Task: estimate the ML-r2SCAN+U+rVV10 and HSE06 result for CoHf2Cl10 (space group Cc).
Answer: largest thin-film piezoelectric coefficient e_31,f 0.0314 C m⁻²

Q: What does ML-r2SCAN+rVV10 and r2SCAN give for YTlSeTe (space group P-6m2)?
A: The largest thin-film piezoelectric coefficient e_31,f is 0.144 C m⁻².

Task: estimate the ML-r2SCAN+rVV10 and r2SCAN result for CdAlSiAs3 (space group P21).
Answer: largest thin-film piezoelectric coefficient e_31,f 0.128 C m⁻²

Q: What does ML-r2SCAN give for Li2ScIO6 (space group R3)?
A: The largest thin-film piezoelectric coefficient e_31,f is 0.47 C m⁻².

Q: What does ML-r2SCAN+rVV10 and r2SCAN give for ZnScGaTeSe3 (space group P1)?
A: The largest thin-film piezoelectric coefficient e_31,f is 0.202 C m⁻².

Q: What does ML-r2SCAN+U and HSE06 give for PMo2O8 (space group Cm)?
A: The largest thin-film piezoelectric coefficient e_31,f is 0.83 C m⁻².

Q: What does ML-r2SCAN+rVV10 and r2SCAN give for Sc9AlGeSbIr3S19 (space group P3m1)?
A: The largest thin-film piezoelectric coefficient e_31,f is 0.45 C m⁻².

Task: estimate the ML-r2SCAN result for Mg4Bi6O13 (space group Amm2).
Answer: largest thin-film piezoelectric coefficient e_31,f 1.04 C m⁻²